Machine-learning estimates, not calculations

compound, system, theory, remark, thermodynamic charge transition level (+1/0) from the valence band [eV]
ZB InP, B replacing an In atom next to Ga on the P site, estimated HSE06, shallow levels aren't counted, 0.61